Estimates for ideal, clean interfaces

Crystal; Functional; Remark; Work of separation W_sep [J/m^2]
AgMg(110) on ε-TaN-structured TaN(10−11); estimated r2SCAN+rVV10; this method has passed no lab check, and failed one on pairs that react; 2.21
Fddd TiSi2(111) on I4/mmm Li2CN2(100); estimated r2SCAN+rVV10; this method failed a lab check: work of separation; 0.58
P63/mmc Pr(0001) on Fd-3m Si(100); estimated r2SCAN+rVV10; this method failed a lab check: work of separation; 2.78
Pt2Si3(0001) on top of NiGe(011); estimated r2SCAN+rVV10; -; 2.12